Crystal & Theory & Remark & Zero-frequency dielectric constant \\
\hline
amorphous Y–Li–B–O (26.8 at.% Y, 11.6 at.% Li, 6.2 at.% B and 55.4 at.% O) & ML-r2SCAN & a learned potential made the glass & 14.9 \\
amorphous Ga–P–O (22 at.% Ga, 12.9 at.% P and 65.2 at.% O) & ML-r2SCAN & a learned potential made the glass & 7.37 \\
amorphous Nb51W26In23 oxide & ML-r2SCAN & a learned potential made the glass & 15.4 \\
amorphous GeSiTeSe (atomic ratio Ge:Si:Te:Se = 18:19:27:36) & ML-r2SCAN & a learned potential made the glass & 10.9 \\
amorphous Sn–Si–Y–O (22.7 at.% Sn, 7.8 at.% Si, 3.4 at.% Y and 66.1 at.% O) & ML-r2SCAN & a learned potential made the glass & 12.4 \\
amorphous Co65Sn35 oxide & ML-r2SCAN & a learned potential made the glass & 14.0 \\
amorphous Si71P14Al12Nb3 oxide & ML-r2SCAN & a learned potential made the glass & 4.23 \\
amorphous Y–Al–Si–O (14.7 at.% Y, 11.7 at.% Al, 11.3 at.% Si and 62.3 at.% O) & ML-r2SCAN & a learned potential made the glass & 10.7 \\